Machine-learning estimates, not calculations

Pm-3m TiIr3(100) on P6/mmm CoSn(10-10) / ML-predicted r2SCAN+rVV10 / interfacial work of separation: 4.38 J/m^2
R-3m B6O(10-11) on Fm-3m KF(100) / ML-predicted r2SCAN+rVV10 / interfacial work of separation: 0.89 J/m^2
Ta₆S (100) (C2/c) on an YGe (001) (Cmcm) substrate / ML-predicted r2SCAN+rVV10 / interfacial work of separation: 2.25 J/m^2
P63/mmc Ti2GaN(0001) on P4/nmm LaOF(101) / ML-predicted r2SCAN+rVV10 (remark: this method failed a lab check: work of separation) / interfacial work of separation: 1.37 J/m^2
Sr (0001) (P6₃/mmc) on a Pd (100) (Fm-3m) substrate / ML-predicted r2SCAN+rVV10 / interfacial work of separation: 2.96 J/m^2
Cu₆Sn₅ (100) (C2/c) on a LiZnP (110) (F-43m) substrate / ML-predicted r2SCAN+rVV10 (remark: this method failed a lab check: work of separation) / interfacial work of separation: 1 J/m^2
Pt(111) on Na2O(111) (antifluorite structure) / ML-predicted r2SCAN+rVV10 (remark: this method failed a lab check: a work of adhesion's change between two substrates) / interfacial work of separation: 0.83 J/m^2
CoSi (110) (P2₁3) on a K₃Bi (0001) (P6₃/mmc) substrate / ML-predicted r2SCAN+rVV10 (remark: this method failed a lab check: work of separation) / interfacial work of separation: 0.91 J/m^2